Within an ML model of the study of a defect (r²SCAN, against HSE06's band edges), a F atom occupying a Te lattice site in InAsTe3 (space group C2/m, No. 12) (remark: further charges may be stable) is found to have an E_f(defect) at EF = (EV + EC)/2 for the most favorable chemical potentials of 0.66 eV.

The (110) facet of Hf3N3Si (space group Fd-3m, No. 227) was studied in ML-r²SCAN, where its work function φ equals 3.20 eV.

Rb3KRu2O8 (space group P-3m1) was studied in ML-r²SCAN, where its ε∞ equals 3.03.

amorphous Si57Mg43 oxynitride with 36% N was studied in ML-r²SCAN (remark: a learned potential made the glass), where its energy of formation (E_form) equals -2.21 eV per atom.

monolayer ZrS2 in contact with TiS2 was studied in ML-r²SCAN+rVV10 with HSE06 band edges (remark: this method failed a lab check), where its n-type SBH equals 0.86 eV.

Within ML-r²SCAN+rVV10 with HSE06 band edges, the LiTaO3(10−10)–Ca(111) interface is found to have an n-type SBH of 0.43 eV.

Within ML-r²SCAN+rVV10 with HSE06 band edges, a Sr atom occupying a Bi lattice site in Bi3InSn2Se8 (space group C2/m, No. 12) (growth conditions giving the lowest defect formation energy) (remark: further charges may be stable) is found to have a formation energy with the Fermi level at midgap of 0.71 eV.

Within ML-r²SCAN, Y2ScPd9 (space group P4/mmm, No. 123) is found to have an incompressibility of 143 GPa.

Within ML-r²SCAN, ErPt2Al (space group P63/mmc) is found to have an incompressibility of 148 GPa.

Within ML-r²SCAN+rVV10, RbNa2As (space group Fm-3m) is found to have an electron effective mass m* of 0.137 m_e.

Within ML-r²SCAN, Cs2In3Ge4I12Br (space group Pbcn, No. 60) (at a temperature of 300 K) is found to have a κ_lat without phonon-isotope scattering of 0.240 W/mK.

MgRhSn2 (space group C2/m, No. 12) was studied in ML-r²SCAN, where its incompressibility equals 83 GPa.

Within ML-r²SCAN with HSE06 band edges, VCoSi in contact with AlGaN2(0001) (remark: this method failed a lab check) is found to have an n-type SBH of 1.27 eV.

Within ML-r²SCAN, the (103) facet of Fe2IrPd (space group P4/mmm, No. 123) is found to have a work function φ of 4.64 eV.

the junction between InxGa1−xAs (x = 0.875) and InxAl1−xAs (x = 0.5) on a (110) InAs0.625P0.375 substrate was studied in ML-HSE06 + SOC (remark: this method failed a lab check), where its CBM of In0.5Al0.5As relative to In0.875Ga0.125As equals 0.50 eV.

Within ML-r²SCAN, LiY10Cu2Ni5 (space group Cm, No. 8) is found to have an incompressibility of 60 GPa.

Pb7O8 (space group Fm-3m, No. 225) was studied in ML-r²SCAN+U, where its shear modulus G equals 16.4 GPa.

the junction between InP and AlAs0.1875P0.0625Sb0.75 on a (001) InP substrate was studied in ML-HSE06 + SOC (remark: this method failed a lab check), where its CBM of AlAs0.1875P0.0625Sb0.75 relative to InP equals 0.60 eV.

CaAl (space group Pmma, No. 51) was studied in ML-r²SCAN, where its ρ(300 K) equals 28.2 micro-ohm cm.

amorphous SiO2/HfO2 with an oxide layer of 75% Sn and 25% Ba was studied in ML-r²SCAN (remark: a learned potential made the glass; this method failed a lab check; the HfO2 is largely crystalline), where its threshold voltage shift equals -0.442 V.

The (100) surface of Sr2YMnO5 (space group P-421m) was studied in ML-r²SCAN, where its surface energy equals 1.11 J/m2.

InGaP2S8 (space group P222) was studied in ML-r²SCAN+rVV10, where its hole effective mass mp* equals 2.20 m_e.

HfIr3 on AlGaN2(10-10) was studied in ML-r²SCAN with HSE06 band edges (remark: this method failed a lab check), where its n-type SBH equals 2.04 eV.

Within ML-r²SCAN on a learned potential's paths, Vac_Cs migration in CsV2O4(IO3)3 (space group Ima2, No. 46) (ion charge: 1, path: the easiest) is found to have an activation barrier for hopping of 1.21 eV.

Y3ReO8 (space group I2_13, No. 199) was studied in ML-r²SCAN, where its hole effective mass mp* equals 9.4 m_e.

The (100) surface of K3CuP2S7 (space group P21/c) was studied in ML-r²SCAN+rVV10, where its surface energy equals 0.25 J/m2.

Within ML-HSE, PbSeO4 (lead selenate) (space group Pmn2_1, No. 31) is found to have a predicted VBM–CBM gap of 4.95 eV.

The (130) facet of Ca2BeAs2 (space group Cmc2_1, No. 36) was studied in ML-RPBE, where its energy of adsorption of OH (GGA-RPBE) equals -0.71 eV.

FrGeF5 (space group Imma, No. 74) was studied in ML-r²SCAN, where its ε_elec from r2SCAN equals 2.07.

ZnTeS3 (space group P2_1/c, No. 14) was studied in ML-r²SCAN and r²SCAN+rVV10, where its static dielectric constant κ equals 12.3.

The (110) facet of Y3Sb2Te (space group Immm, No. 71) was studied in ML-r²SCAN, where its work function φ equals 3.21 eV.

Bi14CrO24 (space group P1) was studied in ML-r²SCAN, where its ε_elec from r2SCAN equals 5.27.